a-ZrO₂ covered by crystalline Ti₃MoN₄, interfacial oxygen 4.5 nm⁻²
functional: ML-r2SCAN
remark: a learned potential made the glass; this method failed a lab check
metal gate effective work function: 4.80 eV

a-HfO₂ covered by crystalline HfAlN₂, interfacial oxygen 7 nm⁻²
functional: ML-r2SCAN
remark: a learned potential made the glass; this method failed a lab check
metal gate effective work function: 4.34 eV

Lu3Mg on amorphous ZrO2
functional: ML-r2SCAN
remark: a learned potential made the glass; this method failed a lab check
metal gate effective work function: 3.57 eV

a-HfSiO₄ covered by Lu₃Cd
functional: ML-r2SCAN
remark: a learned potential made the glass; this method failed a lab check
metal gate effective work function: 3.69 eV